Estimates, from a fitted model

Each compound, then its ML-estimated band gap [electron volts]
silver lithium oxide Ag1.9Li0.1O is 1.59
bismuth gold iodide BiAuI6 is 1.36
PSi2 is 1.18
PS4Sc is 2.52
CdSiAs1.88P0.12 is 1.57
lithium zinc arsenide Li3Zn9As7 is 1.08
indium gallium oxide In0.6Ga1.4O3 is 3.99
potassium praseodymium zinc selenide KPrZnSe3 is 2.48